Estimates for ideal, clean interfaces

surrogate r2SCAN+rVV10 run on RuO₂ (110) covered by Fe (110) (remark: this method has passed no lab check, and failed one on pairs that react) finished: interfacial work of separation = 3.63 J m-2
surrogate r2SCAN+rVV10 run on L12 ScRh₃ (100)/cubic Pd₃Sn (110) finished: interfacial work of separation = 3.43 J m-2
surrogate r2SCAN+rVV10 run on hexagonal Ta₄AlC₃ (0001)/CsCl-type TiTc (100) finished: interfacial work of separation = 5.34 J m-2
surrogate r2SCAN+rVV10 run on orthorhombic Pd₃Te₂ (010)/cubic LaCd (100) finished: interfacial work of separation = 3.17 J m-2
surrogate r2SCAN+rVV10 run on cubic Mo₃Ga (110)/fcc Cu (110) finished: interfacial work of separation = 4.1 J m-2
surrogate r2SCAN+rVV10 run on monoclinic Hf₂Te (001)/cubic SrMg (100) finished: interfacial work of separation = 1.06 J m-2
surrogate r2SCAN+rVV10 run on hexagonal MgB₂ (10-11)/cubic BN (111)B (remark: this method failed a lab check: work of separation) finished: interfacial work of separation = 2.54 J m-2
surrogate r2SCAN+rVV10 run on CsCl-type ErMg (110)/cubic CoSi (100) finished: interfacial work of separation = 3.29 J m-2